Rough figures, taken from calculations and perturbed at random

At the approximate HSE06 level, Ti on Si's site next to interstitial O in 4H-SiC (P63mc) shows an Eb for Ti_{Si}× + Oᵢ× -> (Ti_{Si}–Oᵢ)× (energy cost of separating the pair) of 1.66 eV.